Estimated by a model fitted to DFT

According to surrogate r²SCAN+rVV10, ZnO(11-20) covered by Nb(110) (remark: this method failed a lab check: work of separation) has a work of separation of 2.8 J/m².

At the surrogate r²SCAN+rVV10 level, In2Si2O7(110) covered by MgAg(100) (remark: this method failed a lab check: work of separation) shows a work of separation of 2.2 J/m².

At the surrogate r²SCAN+rVV10 level, TeO2(100) covered by CaPtO3(010) shows a work of separation of 2.32 J/m².

According to surrogate r²SCAN+rVV10, Ba2TiO4(001) covered by Sr(0001) (remark: this method failed a lab check: work of separation) has a work of separation of 0.75 J/m².

According to surrogate r²SCAN+rVV10, I4/mmm In(110) on I4/mmm NbPd3(101) has a work of separation of 3.11 J/m².

According to surrogate r²SCAN+rVV10, Ca2Ga2O5(110) covered by Y2C(10-14) (remark: this method failed a lab check: work of separation) has a work of separation of 2.04 J/m².

At the surrogate r²SCAN+rVV10 level, TaGe2(0001) covered by PtCoO2(0001) shows a work of separation of 5.71 J/m².

According to surrogate r²SCAN+rVV10, ZrSi2(021) covered by Ho(10-10) has a work of separation of 3.18 J/m².

According to surrogate r²SCAN+rVV10, a Ta(110)/Co-terminated CoSi(111) (FeSi structure) stack (remark: this method has passed no lab check, and failed one on pairs that react) has a work of separation of 4.51 J/m².

According to surrogate r²SCAN+rVV10, Ba4Sb2O(001) covered by BaSnF6(01-12) has a work of separation of 0.47 J/m².

According to surrogate r²SCAN+rVV10, YScO3(001) covered by RuSb2(110) has a work of separation of 0.8 J/m².

At the surrogate r²SCAN+rVV10 level, a La(001)/Si-terminated Mo5Si3(110) (W5Si3 structure) stack (remark: this method has passed no lab check, and failed one on pairs that react) shows a work of separation of 2.72 J/m².

At the surrogate r²SCAN+rVV10 level, P4/mmm PdHg(101) on R-3m RbTmS2(10-11) (remark: this method failed a lab check: work of separation) shows a work of separation of 0.74 J/m².

At the surrogate r²SCAN+rVV10 level, Fm-3m Co2MnSi(110) on P4/mmm TiAl(110) shows a work of separation of 3.83 J/m².

At the surrogate r²SCAN+rVV10 level, Fm-3m Ir(111) on Pnma SnSe(100) (remark: this method failed a lab check: work of separation) shows a work of separation of 1.75 J/m².

According to surrogate r²SCAN+rVV10, KAuO2(001) covered by YH2(111) (remark: this method failed a lab check: work of separation) has a work of separation of 0.09 J/m².

According to surrogate r²SCAN+rVV10, I41/amd Sn(110) on Pnma ZrPtGe(001) has a work of separation of 2.32 J/m².

According to surrogate r²SCAN+rVV10, AlN(10-10) covered by Mg4Nb2O9(0001) has a work of separation of 1.97 J/m².

According to surrogate r²SCAN+rVV10, LaLuO3(100) covered by TaB(010) (remark: this method failed a lab check: work of separation) has a work of separation of 2.77 J/m².

At the surrogate r²SCAN+rVV10 level, KDyS2(10-14) covered by Ca(110) (remark: this method failed a lab check: work of separation) shows a work of separation of 1.05 J/m².

According to surrogate r²SCAN+rVV10, RbAlF4(001) covered by TaSb2(20-1) (remark: this method failed a lab check: work of separation) has a work of separation of 0.2 J/m².

At the surrogate r²SCAN+rVV10 level, Pm-3m CoAl(100) on Pm-3m LiTl(111) shows a work of separation of 2.97 J/m².

According to surrogate r²SCAN+rVV10, RhSi(100) covered by ZrN(100) has a work of separation of 2.65 J/m².

According to surrogate r²SCAN+rVV10, Lu(0001) covered by Zr5Te6(10-10) has a work of separation of 1.96 J/m².